Surrogate-model predictions

bixbyite Sc2O3, Cl substituting for O and Ga substituting for Sc on neighbouring sites / ML-HSE06 / binding energy, neutral complex from neutral partners: 1.18 eV
4H-SiC, vacancy on the Si sublattice and P at a site normally held by C on neighbouring sites / ML-HSE06 (remark: shallow levels aren't counted) / ε(0/-1) measured down from the conduction band edge: 1.4 eV
β-Ga2O3, C_O-P_O complex / ML-estimated HSE06 / binding energy of the pair in charge state -1: 1.63 eV
α-quartz GeO2 in P3121, Be-on-Ge substitution paired with one Ga atom in place of a host Ge atom at nearest-neighbour distance / estimated HSE06 / fixed-charge binding energy for Be_Ge(+1) + Ga_Ge(0) → Be_Ge–Ga_Ge(+1): 1.38 eV